Calculated results with some random noise added

| formula | case | functional | remark | -2/-4 charge-state transition energy above the VBM [eV] |
|---|---|---|---|---|
| ferroelectric orthorhombic HfO2 | C_O-Si_Hf pair | approximate HSE06 | some electrons of C_O–Si_Hf(-4) may be the host's own | 5.63 |